Ba7SrGe20As4N28 (Pmn2_1) by ML-r²SCAN => largest thickness-shear coupling k² 1.1 %
Sr4MgGe4I7O4 (P2_1) by ML-r²SCAN => largest thickness-shear coupling k² 1.1 %
MgMoWO6 (P2_12_12) by ML-r2SCAN+rVV10 and r2SCAN => largest thickness-shear coupling k² 0.3 %
Sr2ZnHfO5 (Cmc21) by ML-r²SCAN => largest thickness-shear coupling k² 7.4 %
Zn2SnSiP4 (I-42m) by ML-r²SCAN => largest thickness-shear coupling k² 0.0 %
ZnP2N4 (I-4) by ML-r²SCAN => largest thickness-shear coupling k² 1.0 %
CaLa2SiO6 (R3) by ML-r²SCAN => largest thickness-shear coupling k² 10.5 %
Ba2MgP2 (Cmc21) by ML-r2SCAN+rVV10 and r2SCAN => largest thickness-shear coupling k² 4.3 %
Si5Mo4C16 (P1) by ML-r2SCAN+U and PBEsol+U => largest thickness-shear coupling k² 0.6 %
Rb2YErZn2Se6 (P2_1) by ML-r2SCAN+rVV10 and r2SCAN => largest thickness-shear coupling k² 0.4 %
SrGeOS2 (P2_12_12_1) by ML-r²SCAN => largest thickness-shear coupling k² 1.0 %
YNb7SiAs8Ru7 (F-43m) by ML-r²SCAN => largest thickness-shear coupling k² 0.6 %
BiMg2ScO6 (R3) by ML-r²SCAN => largest thickness-shear coupling k² 0.9 %
AlOF (Cc) by ML-r2SCAN+rVV10 and r2SCAN => largest thickness-shear coupling k² 2.3 %
La3AgSnS7 (P63) by ML-r²SCAN => largest thickness-shear coupling k² 10.5 %
Y3SbS6 (Cmc21) by ML-r2SCAN+rVV10 and r2SCAN => largest thickness-shear coupling k² 2.0 %
GaTaO4 (C2) by ML-r²SCAN => largest thickness-shear coupling k² 6.1 %
Rb2Bi2(TeO3)3Cl2 (P321) by ML-r²SCAN => largest thickness-shear coupling k² 6.1 %
NaHoF4 (C2) by ML-r²SCAN => largest thickness-shear coupling k² 2.5 %
Y3AgSnS7 (P63) by ML-r²SCAN => largest thickness-shear coupling k² 6.0 %
Zn4MnS5 (P3m1) by ML-r2SCAN and HSE06 => largest thickness-shear coupling k² 0.7 %
CaAl3O5(OH) (Pna2_1) by ML-r²SCAN => largest thickness-shear coupling k² 1.5 %
Zn4Sb2Te3 (P2_12_12) by ML-r2SCAN+rVV10 and r2SCAN => largest thickness-shear coupling k² 0.2 %
RbCdCl3 (Pna2_1) by ML-r2SCAN+rVV10 and r2SCAN => largest thickness-shear coupling k² 2.4 %